Properties predicted by machine learning for real and hypothetical materials (not first-principles results).

1. tetragonal yttrium beryllium silicide Y2BeSi2 [P4/mmm]: ML-DFT (r2SCAN) shear modulus 71 GPa
2. orthorhombic W-Ru-Be compound WRuBe [Pnma]: ML-DFT (r2SCAN) shear modulus 124 GPa
3. LiH2SI [P21]: ML-r²SCAN+D4 shear modulus 5 GPa
4. orthorhombic lithium magnesium chloride Li6MgCl8 [Cmc21]: ML-DFT (r2SCAN) shear modulus 12 GPa
5. YO7P2 [I4/mmm]: ML-DFT (r2SCAN) shear modulus 31 GPa
6. cubic K3SbTe4 [I-43m]: ML-r²SCAN+rVV10 shear modulus 6 GPa
7. tetragonal Li-Ca-Zn compound Li8CaZn4 [I4/mmm]: ML-DFT (r2SCAN) shear modulus 13 GPa
8. Ba3Lu(BO3)3 [R-3]: ML-DFT (r2SCAN) shear modulus 40 GPa
9. Zr6Cu6Ni3Pt [P-4]: ML-DFT (r2SCAN) shear modulus 49 GPa
10. monoclinic Ba3Gd4Ga2Bi2O15 [P21/m]: ML-DFT (r2SCAN) shear modulus 45 GPa
11. ZrGa2CuSi4 [Cmmm]: ML-DFT (r2SCAN) shear modulus 69 GPa
12. YTaSe4 [I41/amd]: ML-r²SCAN+rVV10 shear modulus 16 GPa
13. monoclinic MgGa2Ni2Ge4Mo2O17 [C2]: ML-r²SCAN+U+rVV10 shear modulus 62 GPa
14. monoclinic BaTi2CdAs3H3O15 [P21/c]: ML-DFT (r2SCAN) shear modulus 38 GPa
15. cubic HgZr4Te4S4 [F-43m]: ML-r²SCAN+rVV10 shear modulus 18 GPa
16. C13H9ClOS [P21]: ML-r²SCAN+rVV10 shear modulus 4.9 GPa